Estimates for ideal, clean interfaces

crystal; theory; remark; result
3C-Ag (100) covered by tetragonal TaO₂ (110); ML-predicted r2SCAN+rVV10; -; interface separation energy 1.1 J/m^2
orthorhombic Ca₂Sn (001) covered by hcp Er (0001); ML-predicted r2SCAN+rVV10; this method failed a lab check: work of separation; interface separation energy 1.5 J/m^2
cubic Y₂Ti₂O₇ (110) covered by cubic V₃Sb (110); ML-predicted r2SCAN+rVV10; this method failed a lab check: work of separation; interface separation energy 2.2 J/m^2
Pt (001)/CrB-type YSi (010) interface; ML-predicted r2SCAN+rVV10; this method has passed no lab check, and failed one on pairs that react; work of interfacial separation per unit area 4.4 J/m^2
Pm-3m ScRh3(111) on Fm-3m ScAs(100); ML-predicted r2SCAN+rVV10; -; interface separation energy 2.5 J/m^2
cubic ZrMo₂ (100) covered by tetragonal Hf₅Te₄ (110); ML-predicted r2SCAN+rVV10; -; interface separation energy 2.3 J/m^2
monoclinic Ga₂Se₃ (010) covered by tetragonal MnPd (110); ML-predicted r2SCAN+rVV10; this method failed a lab check: work of separation; interface separation energy 1.4 J/m^2
cubic Rb₂O (111) covered by face-centered cubic Al (100); ML-predicted r2SCAN+rVV10; this method failed a lab check: work of separation; interface separation energy 0.4 J/m^2
Ti (0001)/rock salt-type KCl (110) interface; ML-predicted r2SCAN+rVV10; this method failed a lab check: a work of adhesion's change between two substrates; work of interfacial separation per unit area 0.7 J/m^2
trigonal HfSe₂ (0001) covered by orthorhombic Ca₃SiO (110); ML-predicted r2SCAN+rVV10; -; interface separation energy 1 J/m^2
Cmcm ScGe(001) on Pmn21 Cu3PSe4(010); ML-predicted r2SCAN+rVV10; this method failed a lab check: work of separation; interface separation energy 1.5 J/m^2
face-centered cubic Rh (111) covered by NaCl-type InTe (100); ML-predicted r2SCAN+rVV10; -; interface separation energy 2.1 J/m^2
P21/c SrNb2O6(101) on I-42d CuInSe2(101); ML-predicted r2SCAN+rVV10; -; interface separation energy 0.7 J/m^2
Cu(001) on Si-ended RuSi(111) (caesium chloride structure); ML-predicted r2SCAN+rVV10; this method has passed no lab check, and failed one on pairs that react; work of interfacial separation per unit area 3.3 J/m^2
Pm-3m TiIr3(110) on P63/mmc Ti2InN(0001); ML-predicted r2SCAN+rVV10; -; interface separation energy 6.2 J/m^2
rhombohedral Zr₃O (0001) covered by hexagonal TaSi₂ (0001); ML-predicted r2SCAN+rVV10; -; interface separation energy 4.4 J/m^2
Sc (0001)/SiC (110) (zinc blende type) interface; ML-predicted r2SCAN+rVV10; this method failed its lab check; work of interfacial separation per unit area 4.1 J/m^2
P6/mmm YCo5(11-21) on I-42m Cu2CdSnTe4(001); ML-predicted r2SCAN+rVV10; this method failed a lab check: work of separation; interface separation energy 2.2 J/m^2
tetragonal TaRu (101) covered by cubic TiW (100) [bcc (100)]; ML-predicted r2SCAN+rVV10; -; interface separation energy 4.5 J/m^2
cubic CdTe (111)B covered by α-Ti₃SiC₂ (0001); ML-predicted r2SCAN+rVV10; this method failed a lab check: work of separation; interface separation energy 2.9 J/m^2
Pnma CoB(110) on Fd-3m Fe3O4(100); ML-predicted r2SCAN+rVV10; -; interface separation energy 2.5 J/m^2
I4/mcm Cr5B3(101) on Fm-3m Ni(110); ML-predicted r2SCAN+rVV10; -; interface separation energy 5 J/m^2
cubic Laves phase MgCu₂ (100) covered by CuAu-type NbIr (101); ML-predicted r2SCAN+rVV10; -; interface separation energy 3.3 J/m^2
cubic C (100) covered by spinel ZnCr₂O₄ (100); ML-predicted r2SCAN+rVV10; -; interface separation energy 4.9 J/m^2
orthorhombic MgSiN₂ (100) covered by orthorhombic NbB (010); ML-predicted r2SCAN+rVV10; this method failed a lab check: work of separation; interface separation energy 2.8 J/m^2
P63/mmc Ti2GaN(0001) on P4/mmm NbRu(110); ML-predicted r2SCAN+rVV10; -; interface separation energy 5.2 J/m^2
Fm-3m Co2MnSi(211) on Cmcm CaAg(010); ML-predicted r2SCAN+rVV10; -; interface separation energy 2.5 J/m^2
Fm-3m Rh(100) on I4/mmm PbF4(001); ML-predicted r2SCAN+rVV10; this method failed a lab check: work of separation; interface separation energy 2.1 J/m^2
NaCl-type GdSb (100) covered by hexagonal ZrNi₃ (101̄0); ML-predicted r2SCAN+rVV10; -; interface separation energy 2.5 J/m^2
orthorhombic GeSe (001) covered by tetragonal ZrS (001); ML-predicted r2SCAN+rVV10; this method failed a lab check: work of separation; interface separation energy 0.5 J/m^2
cubic VFeSb (110) covered by hexagonal Zr₅Ge₃ (101̄0); ML-predicted r2SCAN+rVV10; this method failed a lab check: work of separation; interface separation energy 3.5 J/m^2
P6/mmm SrPd5(10-10) on P63/mmc Sr(0001); ML-predicted r2SCAN+rVV10; -; interface separation energy 3.1 J/m^2